Machine-learning estimates (not simulated directly):

We ran ML-r2SCAN+rVV10 on Sr4GeAs4 (P-43n) and found that its ratio of bulk modulus to shear modulus is 1.6.
When orthorhombic Zn2PtLa (Cmcm) is calculated with ML-r2SCAN, the ratio of bulk modulus to shear modulus is 3.4.
We ran ML-r2SCAN on orthorhombic AgCuPd (Cmcm) and found that its ratio of bulk modulus to shear modulus is 3.5.
We ran ML-r2SCAN on VAs8 (P42/n) and found that its ratio of bulk modulus to shear modulus is 1.3.
We ran ML-r2SCAN on tetragonal GaPdZr6 (I4/mmm) and found that its ratio of bulk modulus to shear modulus is 3.0.
When rhombohedral V6Sc4SiTe3Se2 (R-3m) is calculated with ML-r2SCAN, the ratio of bulk modulus to shear modulus is 1.6.
We ran ML-r2SCAN on hexagonal MgRhRu2 (P63/mmc) and found that its ratio of bulk modulus to shear modulus is 2.4.
When rhombohedral Nb3ScPb4O13 (R3m) is calculated with ML-r2SCAN, the ratio of bulk modulus to shear modulus is 2.2.